# Learned estimates of DFT results

1. orthorhombic YDyTe3 (Imma, no. 74): ML-r²SCAN shifted to the HSE06 gap ideal PCE at 0.5 μm absorber thickness (direct transitions only) 12 %
2. triclinic Nb5O2(PO4)2 (P-1, no. 2): ML-r²SCAN+U shifted to the HSE06 gap ideal PCE at 0.5 μm absorber thickness (direct transitions only) 22 %
3. trigonal TlTaTeO6 (P312, no. 149): ML-r²SCAN shifted to the HSE06 gap ideal PCE at 0.5 μm absorber thickness (direct transitions only) 1 %
4. monoclinic BaAg2SiTe3Se (Cm, no. 8): ML-r²SCAN+rVV10 shifted to the HSE06 gap ideal PCE at 0.5 μm absorber thickness (direct transitions only) 11 %
5. triclinic K3NaTiAl2O7 (P-1, no. 2): ML-r²SCAN shifted to the HSE06 gap ideal PCE at 0.5 μm absorber thickness (direct transitions only) 0 %
6. monoclinic KGeAsTe3 (P21/m, no. 11): ML-r²SCAN+rVV10 shifted to the HSE06 gap ideal PCE at 0.5 μm absorber thickness (direct transitions only) 26 %
7. orthorhombic ordered Mg0.5Zn0.5Sb2 (F222, no. 22): ML-r²SCAN shifted to the HSE06 gap ideal PCE at 0.5 μm absorber thickness (direct transitions only) 24 %
8. Cs2SrNb2O7 (I4/mmm): ML-r²SCAN shifted to the HSE06 gap ideal PCE at 0.5 μm absorber thickness (direct transitions only) 0 %